Ir$_8$Y$_3$Zr in R3m was studied in ML-r²SCAN, where its incompressibility equals 225 GPa.
Ag$_{12}$AlGa$_2$In in Pc was studied in ML-r²SCAN, where its ΔH$_f$ equals 0.0 eV atom⁻¹.
BFeO$_3$ (11$\bar{2}$0) in R3c was studied in ML-r²SCAN, where its surface energy σ equals 1.1 J/m2.
O$_6$Sn$_2$Ti (1 1 0) in P$\bar{4}$2$_1$m (from the bulk band edges) was studied in ML-r²SCAN+U, where its ionization potential equals 8.0 eV.
an Yb contact to c-BN(110) was studied in ML-r²SCAN with HSE06 band edges (remark: this method failed a lab check), where its n-SBH equals 2.3 eV.
BiS$_2$ (0 0 1) in C2/m (from the bulk band edges) was studied in ML-HSE06, where its ionization potential equals 5.3 eV.
Within ML-r²SCAN, TlGd(CO3)2 in C2/c (remark: without LO-TO splitting) is found to have a highest optical phonon frequency at Γ of 1536 cm-1.
Within ML-r²SCAN+rVV10, the Ni(001)–Ta-terminated CuAl2-type Ta$_2$B(001) interface (remark: this method failed a lab check) is found to have a separation work of 5.6 J/m2.
Mn$_7$Ni$_4$Rh$_7$ (0 1 1) in Cmcm was studied in ML-r²SCAN, where its work function Φ equals 4.2 eV.
Within ML-r²SCAN+rVV10, amorphous ZnO-In$_2$O$_3$-SnO$_2$-Ga$_2$O$_3$ (17.6 mol% SnO$_2$, 9.4 mol% In$_2$O$_3$ and 8.2 mol% Ga$_2$O$_3$, balance ZnO) (remark: a learned potential made the glass) is found to have an E of 106 GPa.
OPdS in P2$_1$2$_1$2$_1$ (temperature: 300) was studied in ML-r²SCAN+rVV10, where its isotopically pure average lattice thermal conductivity at room temperature (r2SCAN, BTE) equals 18 W m-1 K-1.
Within ML-r²SCAN, Cu$_6$Ir$_9$Nb$_{10}$Pt$_6$Ru$_9$ in I4mm is found to have an estimated VBM–CBM gap of 0.0 eV.
a solid solution of vanadium in aluminum at a temperature of 450 K was studied in ML-r²SCAN, where its free energy change per solute atom on segregation from the bulk to grain boundaries equals -0.2 eV.
an YGa$_6$ contact to InP(110) was studied in ML-r²SCAN with HSE06 band edges (remark: this method failed a lab check), where its n-SBH equals 0.2 eV.
GdO$_6$ScTl$_2$ in C2/m was studied in ML-r²SCAN, where its ion-clamped dielectric constant (r²SCAN) equals 5.3.
Cr$_2$Li$_2$O$_7$ in P$\bar{1}$ was studied in ML-r²SCAN, where its CBM effective mass equals 15 m₀.
Hf2O(PO4)2 in Cmce was studied in ML-r²SCAN, where its ε$_{inf}$ equals 3.2.
Within ML-r²SCAN, beta-B$_4$CuO$_7$ (1 1 0) (from the bulk band edges) is found to have an ionization potential of 7.2 eV.
Within ML-r²SCAN+rVV10, AgBr$_6$Sr$_2$Tl in R3 is found to have an estimated VBM–CBM gap of 3.5 eV.
The V$_{\mathrm{N}}^{0}$ defect in AcGaN$_2$ in R$\bar{3}$m (in the nitrogen-rich limit) was studied in ML-r²SCAN, where its ΔE$_f$ equals 1.5 eV.
Within ML-LDA, ordered ScIn$_{0.75}$Al$_{0.25}$ in P4/mmm is found to have a shear modulus of elasticity of 44 GPa.
Al$_2$KO$_6$Sb in Amm2 was studied in ML-r²SCAN, where its estimated VBM–CBM gap equals 3.8 eV.
Within ML-r²SCAN+rVV10 with HSE06 band edges, hexagonal WS$_2$(0001) deposited on tetragonal Ba$_2$SnO$_4$(001) is found to have a VBM of WS$_2$ relative to Ba$_2$SnO$_4$ of 0.1 eV.
Al$_2$HfIr$_3$ in P4/mmm was studied in ML-r²SCAN, where its resistivity ρ at 300 K equals 9 μΩ·cm.